* LiLaZn2H8 [P-3]: ML-r²SCAN hole mass 1.0 m_e